Formula  Symmetry  Method  Imaginary dielectric function ε_2 (interband only) at 0.5 eV
V-Mn-Al compound V₂MnAl  Immm  ML-r²SCAN  44.2
Ba-Ni-Ag-Pt compound Ba₄Ni₃Ag₄Pt  P2/m  ML-r²SCAN  44.9
Cu-Al compound Cu₂Al  Cmcm  ML-r²SCAN  38.2
Ce-Ru-Al compound CeRuAl  P6̄2m  ML-r²SCAN  76
HfTi3GdN3  Pm-3m  ML-r²SCAN  44.0
AuN₂S₃Sc₆  C2/m  ML-r²SCAN  47
Hf-Ag-Au compound Hf₂Ag₄Au₃  C2/m  ML-r²SCAN  38.4
GeNbSi₅SrZn  Fmmm  ML-r²SCAN  37.3
La₂Ni₄AlH₃ (lanthanum nickel aluminum hydride)  R32  ML-r²SCAN  57
Cu₂In₃IrSb₃Zr₆  P6₃/mmc  ML-r²SCAN  49
LaHfMn4  F-43m  ML-r²SCAN  64
Ge₃Y₃Zn₂  Cmcm  ML-r²SCAN  45.4
Ti₁₀AlZn₂Sb₆ (titanium aluminum zinc antimonide)  Aem2  ML-r²SCAN  60
B₂Rh₅Sc₆Ti₂W  Ima2  ML-r²SCAN  60
B₃BaCaPd₈Ru₄  P6/mmm  ML-r²SCAN  80
HfRh₉Sb₂ (hafnium rhodium antimonide)  P4/mmm  ML-r²SCAN  52